Rough figures, taken from calculations and perturbed at random

compound; space group; case; functional; remark; result
C; Fd-3m; Al on C's site next to As on C's site; approximate HSE06; -; energy lowering upon pairing, Al_C(-1) + As_C(+1) → Al_C–As_C(0) -0.45 eV
rutile SnO2; -; Cl on interstitial sites carrying total charge -1; approximate r2SCAN; -; energy barrier for diffusion (excluding formation) (along [0 0 1]) 0.16 eV
La2O3; P-3m1; N hopping via vacancies, hexagonal, on O's site, paired with a vacancy of O, charge -1; approximate r2SCAN; At the highest saddle the closed shell isn't the lowest electronic state; migration enthalpy (within the (0 0 1) plane) 1.53 eV
alpha-quartz SiO2; P3221; V_O vacancy beside tin on the silicon site; approximate HSE06; the host may rearrange around Sn_Si–v_O(-2); binding energy (positive if they attract) (Fermi level at the conduction band's bottom) 2.63 eV